# Learned estimates of DFT results (not simulated directly)

ML-r2SCAN meta-GGA predicts that the (110) surface of Zr8AuAl2 [C2/m] has a work function φ of 3.57 eV.

ML-r2SCAN meta-GGA gives a (001) slab of La₂Si [Pnma, No. 62] a work function φ of 2.58 eV.

ML-r2SCAN+rVV10 gives a (201̄) slab of Rb₆Pu₂Sc₄Bi₉S₃ [C2/m, No. 12] a work function φ of 2.98 eV.

ML-r2SCAN meta-GGA predicts that a (101) slab of ZrMn₂Ga₂ [I4/mmm, No. 139] has a work function φ of 3.94 eV.

ML-r2SCAN meta-GGA gives a (110) slab of Rh₄Sn₅ [P4̄c2, No. 116] a work function φ of 4.45 eV.

ML-r2SCAN meta-GGA predicts that a (0001) slab of Fe₃Pd₂ [R3̄m, No. 166] has a work function φ of 4.50 eV.

ML-r2SCAN meta-GGA predicts that a (112̄0) slab of YMnAl₄ [P6̄m2, No. 187] has a work function φ of 4.14 eV.

ML-r2SCAN+rVV10 gives the (110) surface of TaWO6 [Fm-3m] a work function φ of 7.14 eV.